# Values estimated by a neural network for materials that may not exist (not calculations)

Be2Ge3O8 in C2/m, monoclinic, (2 0 -1) surface by ML-DFT (r2SCAN) => ionization energy 7.95 eV
Br2Cs2ITl in P-3m1, trigonal, (01-12) surface by ML-DFT (r2SCAN) => ionization energy 5.39 eV
AlBr3Cl2SeTeY2 in C2, monoclinic, (1 0 1) surface by ML-r2SCAN+D4 => ionization energy 6.30 eV
AlS6Y3 in Cmc2_1, orthorhombic, (1 1 0) surface by ML-r2SCAN+rVV10 => ionization energy 5.74 eV
As2Mg2Zn in P6_3mc, hexagonal, (10-10) surface by ML-DFT (r2SCAN) => ionization energy 4.26 eV
In7FeO12 in R-3, (10-11) surface by ML-DFT (r2SCAN) => ionization energy 5.72 eV
GeHfO5Pb in P-1, triclinic, (1 2 1) surface by ML-DFT (r2SCAN) => ionization energy 6.63 eV
I3NaRu in Pnma, orthorhombic, (0 0 1) surface by ML-r2SCAN+rVV10 => ionization energy 4.98 eV
Al4O8Si in C2/m, monoclinic, (0 0 1) surface by ML-DFT (r2SCAN) => ionization energy 7.61 eV
As2Hg in Pna2_1, orthorhombic, (0 1 0) surface by ML-DFT (r2SCAN) => ionization energy 4.85 eV
C10H15AuClOP in P-1, triclinic, (-2 1 1) surface by ML-r2SCAN+rVV10 => ionization energy 5.79 eV
B2NaO2 in I4/mmm, tetragonal, (1 0 3) surface by ML-DFT (r2SCAN) => ionization energy 4.13 eV
disulfur dinitride in P2_1/c, monoclinic, (0 1 0) surface by ML-r2SCAN+rVV10 => ionization energy 6.52 eV
Co3O5Zr in Cm, monoclinic, (0 1 0) surface by ML-DFT (r2SCAN) => ionization energy 4.34 eV
AgCaLaSe2Te in Pnma, orthorhombic, (1 0 1) surface by ML-DFT (r2SCAN) => ionization energy 5.15 eV
Cd3STe2 in P3m1, trigonal, (01-17) surface by ML-r2SCAN+rVV10 => ionization energy 5.61 eV
Ga3N5Sc2 in Pmn2_1, orthorhombic, (1 1 0) surface by ML-DFT (r2SCAN) => ionization energy 4.81 eV
BiCs2CuTe4 in Fddd, orthorhombic, (0 0 1) surface by ML-r2SCAN+rVV10 => ionization energy 4.01 eV
Ba2IO4P in P2_1/c, monoclinic, (1 0 0) surface by ML-DFT (r2SCAN) => ionization energy 6.30 eV
K3PaS6Sn2 in C2/m, monoclinic, (0 0 1) surface by ML-DFT (r2SCAN) => ionization energy 3.42 eV
lanthanum tungsten nitride in P4mm, tetragonal, (1 0 1) surface by ML-DFT (r2SCAN) => ionization energy 4.73 eV
MoO7Zr2 in P2_1/c, monoclinic, (0 1 1) surface by ML-DFT (r2SCAN) => ionization energy 7.85 eV
MgBeZnBi4S9 in Immm, (100) surface by ML-r2SCAN+rVV10 => ionization energy 5.34 eV
C20H20N2O8Zn in P-1, triclinic, (0 1 0) surface by ML-r2SCAN+rVV10 => ionization energy 5.65 eV